Surrogate-model predictions for known or invented materials (not simulated directly).

We ran ML-r2SCAN+D4 on a neutral V_{Se} center in Bi2Se3 (bismuth(III) selenide) (R-3m) (Se-rich conditions) and found that its defect formation energy is 1.87 eV.